All values below are estimates from a machine-learned model of what the named method would give, not calculations or measurements. Some random noise has been added.

Evaluating the bulk-to-interface transfer energy (dopant energy at the best interface site minus that in the semiconductor) for Zn on a host lattice site placed at the Os (hcp)-on-Si(110) interface (remark: an idealized interface) with surrogate r2SCAN gives -1.65 eV.
Next is a defect pair in SiC (F-43m) with the Cu interstitial next to a single Sc atom replacing Si (remark: all defects neutral), where surrogate HSE06 puts the binding energy at 2.86 eV.
Modelling interstitial Zn directly beside one Zn atom in an interstitial position in silicon with surrogate HSE06, one finds that the neutral-pair binding energy is about 0.9 eV.
In surrogate HSE06, the binding energy (drop in energy from two distant neutral defects to one neutral pair) associated with one Sb atom in place of a host In atom next to the Zr_i defect in InP is 0.77 eV.
For the Fe interstitial in the interfacial region of W/Si(110) (remark: an idealized interface), we find the surrogate r2SCAN interface segregation energy to be -2.3 eV.
Our surrogate r2SCAN estimate of the best-site segregation energy (interface minus semiconductor interior) for C substituting for Si at the boundary between Si(111) and a film of Sn (remark: an idealized interface) is -0.1 eV.
When the Au(001)/β-gallia-type Ga2O3(010) stack with F at a dose of 4.4e14 cm^-2 between the layers (remark: not checked against measurements) is treated with surrogate r2SCAN, the work of separation (relaxed, with the impurity staying on whichever surface gives the lower energy) is 1.3 J/m².
The surrogate HSE06 value of the defect binding energy (pair and separate parts all uncharged, positive means bound) for CdTe containing one Fe atom in an interstitial position and Pt on the Cd sublattice as nearest neighbours is 1.43 eV.
